Formula	Symmetry	Case	Method	Remark	Result
Ca3Fe3CoSi	P42/ncm	-	ML-r2SCAN	-	formation energy -0.05 eV per atom
CdSi2O5	#55	cadmium antisite on the silicon site, optimal growth conditions for forming the defect	ML-r2SCAN with HSE06 band edges	further charges may be stable	defect formation energy with EF halfway between the VBM and CBM 4.02 eV
BaNpO4	#57	at 300 kelvin	ML-r2SCAN+U	-	isotopically pure κph 3.23 W/m-K
PdSn3/gallium arsenide (100) stack	-	-	ML-r2SCAN	-	specific interface energy γi 0.66 J m⁻²
Ca5Al4Zn22Ge10	#105	-	ML-r2SCAN	-	predicted band-gap energy 0.00 eV
a-Se-Ge-As (15 at.% Ge and 12 at.% As, balance Se)	-	-	ML-r2SCAN+rVV10	a learned potential made the glass	modulus of elasticity 13.2 GPa
Ag2Mg2TeO6(10-1) surface	#12	from the bulk band edges	ML-HSE06	-	IP 6.45 eV
Tl2TcI2Br4	#12	-	ML-r2SCAN+rVV10	-	predicted band-gap energy 1.31 eV
Ca2P2S6	#14	bromine replacing sulfur, optimal growth conditions for forming the defect	ML-r2SCAN with HSE06 band edges	further charges may be stable	defect formation energy with EF halfway between the VBM and CBM 1.61 eV
Mg4Mn3Cd3S10	#1	sulfur antisite on the cadmium site	ML-r2SCAN with HSE06 band edges	further charges may be stable	ε(0/−1) − Ev 1.76 eV
H28Ir3C28IO6	#2	-	ML-r2SCAN+rVV10	-	predicted band-gap energy 2.08 eV
Hg3BiMoIr3O14	R-3m	-	ML-r2SCAN	-	formation energy -0.97 eV per atom